Machine-learning estimates for materials that may not exist:

P63mc BeO(10-10) on P-3m1 CaI2(0001) by ML-r2SCAN+rVV10 (remark: this method failed a lab check) → ideal work of separation (W_sep) 0.26 J m-2
LiMg2ScZnTe5 [C2/c], (310) surface by ML-r2SCAN+rVV10 → ionization potential 5.40 eV
defect chalcopyrite ZnAl2Te4(100)/trigonal La2O2S(0001) heterostructure by ML-r2SCAN+rVV10 with HSE06 band edges → valence band lineup (ZnAl2Te4 measured from La2O2S) -0.66 eV
Zr2Ag/6H-SiC(000-1) Schottky contact by ML-r2SCAN with HSE06 band edges (remark: this method failed a lab check) → Schottky barrier height for electrons 1.07 eV
PuNi2Ga(010) [Pmma] by ML-RPBE → DFT-RPBE adsorption energy E_ads of H -0.51 eV
(SF6)7(TeF6) [Im-3m] by ML-rev-vdW-DF2 → predicted bandgap 4.84 eV
scheelite-type CaZnF4(001)/tetragonal Cs2HgO2(001) heterostructure, fit 2 by ML-r2SCAN+rVV10 with HSE06 band edges → valence band lineup (CaZnF4 measured from Cs2HgO2) -5.95 eV
amorphous SiO2/HfO2 with an oxide layer of 75% Ca and 25% Sc by ML-r2SCAN (remark: a learned potential made the glass; this method failed a lab check; the HfO2 is largely crystalline) → change in threshold voltage -0.694 V
Si3N4 [P6_3/m], hydrogen interstitial (H_i), at the allowed chemical potentials that minimize its formation energy by ML-r2SCAN with HSE06 band edges (remark: further charges may be stable) → defect formation energy at mid-gap 2.35 eV
α-La2S3(101), from the bulk band edges by ML-r2SCAN+rVV10 → ionization potential 5.20 eV
Ga6AlTcC8O28 [R-3] by ML-r2SCAN → elastic shear modulus 71 GPa
IrMo on amorphous HfSiO4 with 4.5 O/nm² between them by ML-r2SCAN (remark: a learned potential made the glass) → unrelaxed Wad 1.63 J m-2
Zn(BrH)2·H2Br(001) [P1] by ML-r2SCAN → surface energy σ 0.06 J m-2
amorphous La55Y45 oxide by ML-r2SCAN (remark: a learned potential made the glass) → static dielectric constant 22.6
MgIn/AlGaSb2(110) Schottky contact by ML-r2SCAN with HSE06 band edges (remark: this method failed a lab check) → Schottky barrier height for electrons 0.44 eV
Ca5Ga3O12Cl [P63] by ML-r2SCAN+U → average electron effective mass 1.02 m_0